CdAl2SiN4 (Pmn21) by ML-HSE06 with spin-orbit coupling where it matters, averaged at 300 K, over all directions → HSE06 mean hole effective mass m_h* 1.39 m0
cubic Li4RhF7 (#216), antisite Rh on the F sublattice (Rh_F), growth conditions giving the lowest defect formation energy by ML-r²SCAN with HSE06 band edges (remark: further charges may be stable) → defect formation energy E^f for a mid-gap Fermi level 3.62 eV
monoclinic VNbO5 (#7) by ML-r2SCAN → shear modulus μ 41.3 GPa
monoclinic Na3MoF7 (#8) by ML-r²SCAN+U → hole effective mass m_h* 25.3 m0
NbRh on 4H-SiC(000-1) by ML-r²SCAN with HSE06 band edges (remark: this method failed a lab check) → electron injection barrier 1.19 eV
BaSn0.5Ge0.5O3/SrHf0.25Ti0.75O3 heterojunction, pseudomorphic on LaScO3(001) by an ML model of a dielectric-dependent hybrid + spin-orbit coupling (remark: this method failed a lab check) → CBM of SrHf0.25Ti0.75O3 relative to BaSn0.5Ge0.5O3 1.85 eV
Au(001) on Ti-ended Ti2AlN(0001) (211 MAX structure) by ML-r²SCAN+rVV10 (remark: this method failed a lab check) → work of separation 4.58 J m⁻²
CsCaP3O9 (R32) by ML-r²SCAN+U → hole effective mass m_h* 9.1 m0